Estimates, from a fitted model

Recall: the ML-estimated Young's modulus of VSi is 261 GPa.

Here we consider MgTiCo₂Sb₂, which has an ML-estimated Poissons ratio of 0.30.